Neural-network predictions (not simulated directly)

Calculations on In0.5Ga0.5As/Al0.3125Ga0.6875As0.75Sb0.25 on Ge(110) with ML-HSE06 + spin-orbit coupling (remark: this method failed a lab check) yield a band offset CBM(Al0.3125Ga0.6875As0.75Sb0.25) − CBM(In0.5Ga0.5As) of 0.50 eV.
Calculations on Al0.6875Ga0.3125As/GaAs0.8125P0.1875 on GaAs(001) with ML-HSE06 + spin-orbit coupling (remark: this method failed a lab check) yield a band offset CBM(GaAs0.8125P0.1875) − CBM(Al0.6875Ga0.3125As) of -0.15 eV.
Calculations on In0.5625Al0.1875Ga0.25As0.625P0.375/In0.75Al0.25As0.75P0.25 on InP(001) with ML-HSE06 + spin-orbit coupling (remark: this method failed a lab check) yield a band offset CBM(In0.75Al0.25As0.75P0.25) − CBM(In0.5625Al0.1875Ga0.25As0.625P0.375) of -0.04 eV.
Calculations on AlAs0.875P0.125/In0.3125Al0.6875As0.5Sb0.5 on GaAs(001) with ML-HSE06 + spin-orbit coupling (remark: this method failed a lab check) yield a band offset CBM(In0.3125Al0.6875As0.5Sb0.5) − CBM(AlAs0.875P0.125) of 0.06 eV.
Calculations on Al0.3125Ga0.6875As/Al0.25Ga0.75As on In0.125Ga0.875As(001) with ML-HSE06 + spin-orbit coupling (remark: this method failed a lab check) yield a band offset CBM(Al0.25Ga0.75As) − CBM(Al0.3125Ga0.6875As) of -0.06 eV.
With ML-HSE06 + spin-orbit coupling, we obtain for GaAs0.4375P0.4375Sb0.125/In0.375Al0.625P0.9375Sb0.0625 on InP(001) (remark: this method failed a lab check) a band offset CBM(In0.375Al0.625P0.9375Sb0.0625) − CBM(GaAs0.4375P0.4375Sb0.125) of 0.15 eV.
Calculations on In0.5625Al0.4375As0.9375Sb0.0625/InAs on GaAs0.0625Sb0.9375(001) with ML-HSE06 + spin-orbit coupling (remark: this method failed a lab check) yield a band offset CBM(InAs) − CBM(In0.5625Al0.4375As0.9375Sb0.0625) of -0.52 eV.
Calculations on Al0.0625Ga0.9375As0.125Sb0.875/InAs0.3125P0.6875 on InAs(110) with ML-HSE06 + spin-orbit coupling (remark: this method failed a lab check) yield a band offset CBM(InAs0.3125P0.6875) − CBM(Al0.0625Ga0.9375As0.125Sb0.875) of -0.59 eV.
Calculations on Al0.6875Ga0.3125As0.5Sb0.5/In0.1875Al0.5625Ga0.25As0.375Sb0.625 on GaAs0.6875Sb0.3125(001) with ML-HSE06 + spin-orbit coupling (remark: this method failed a lab check) yield a band offset CBM(In0.1875Al0.5625Ga0.25As0.375Sb0.625) − CBM(Al0.6875Ga0.3125As0.5Sb0.5) of -0.03 eV.
Calculations on Zn0.5Cd0.5Se/Zn0.625Cd0.375S0.375Se0.625 on In0.5Al0.5As(001) with ML-HSE06 + spin-orbit coupling (remark: this method failed a lab check) yield a band offset CBM(Zn0.625Cd0.375S0.375Se0.625) − CBM(Zn0.5Cd0.5Se) of 0.13 eV.
Calculations on Al0.9375Ga0.0625As0.75P0.25/Al0.25Ga0.75As on GaAs(001) with ML-HSE06 + spin-orbit coupling (remark: this method failed a lab check) yield a band offset CBM(Al0.25Ga0.75As) − CBM(Al0.9375Ga0.0625As0.75P0.25) of 0.18 eV.
With ML-HSE06 + spin-orbit coupling, we obtain for In0.5625Ga0.4375As/Hg0.0625Mg0.9375S on AlAs0.4375Sb0.5625(001) (remark: this method failed a lab check) a band offset CBM(Hg0.0625Mg0.9375S) − CBM(In0.5625Ga0.4375As) of 0.89 eV.
With ML-HSE06 + spin-orbit coupling, we obtain for In0.3125Ga0.6875As0.75P0.25/In0.5Ga0.5P on GaAs(110) (remark: this method failed a lab check) a band offset CBM(In0.5Ga0.5P) − CBM(In0.3125Ga0.6875As0.75P0.25) of 0.28 eV.
With ML-HSE06 + spin-orbit coupling, we obtain for In0.1875Al0.125Ga0.6875As0.5P0.5/Al0.75Ga0.25As on GaAs(001) (remark: this method failed a lab check) a band offset CBM(Al0.75Ga0.25As) − CBM(In0.1875Al0.125Ga0.6875As0.5P0.5) of 0.02 eV.
Calculations on In0.1875Al0.8125P/Al0.4375Ga0.5625As on GaAs0.9375Sb0.0625(001) with ML-HSE06 + spin-orbit coupling (remark: this method failed a lab check) yield a band offset CBM(Al0.4375Ga0.5625As) − CBM(In0.1875Al0.8125P) of 0.50 eV.
With ML-HSE06 + spin-orbit coupling, we obtain for ZnSe/In0.125Ga0.875As0.4375Sb0.5625 on GaSb(001) (remark: this method failed a lab check) a band offset CBM(In0.125Ga0.875As0.4375Sb0.5625) − CBM(ZnSe) of -0.14 eV.